Estimated by a model fitted to DFT

[ML-predicted r2SCAN+rVV10] Cmc21 MoP2(010) on P-3m1 CaZn2P2(10-11) (remark: this method failed a lab check: work of separation): work of separation W_sep = 0.72 J m-2
[ML-predicted r2SCAN+rVV10] cubic Th(100) on a cubic HfO2(111) substrate (remark: this method failed a lab check: work of separation): work of separation W_sep = 1.23 J m-2